Within ML-PBEsol, tetragonal CaInTi$_2$OP$_3$ (P4/nmm, tetragonal) is found to have an estimated band gap of 0.00 eV.
the (10$\bar{1}$0) hexagonal Hf$_2$AuAl$_3$ surface (P6$_3$/mmc, hexagonal) was studied in ML-r²SCAN, where its WF equals 3.98 eV.
trigonal Mg$_{13}$Be$_{13}$C$_{10}$N$_4$ (P$\bar{3}$, trigonal) was studied in ML-r²SCAN, where its K$_0$ equals 148 GPa.
Within ML-r²SCAN, monoclinic BaZn(PO$_4$)F (P2$_1$/c, monoclinic) is found to have a static dielectric constant of 8.8.
the Y$_5$Sn$_3$/AlGaAs$_2$(001) contact was studied in ML-r²SCAN, where its specific interface energy γ$_i$ equals -0.77 J m⁻².
Cs2(OH)I (P21/m) was studied in ML-r²SCAN+rVV10, where its valence-band hole effective mass equals 4.8 mₑ.
the (012) orthorhombic AmTaO$_4$ surface (Pbca, orthorhombic) was studied in ML-r²SCAN, where its IP equals 4.95 eV.
Within ML-r²SCAN+rVV10, P-6m2 WN(0001) on R-3m Ge4As2Te7(0001) (remark: this method failed a lab check) is found to have a work of separation of 2.25 J m⁻².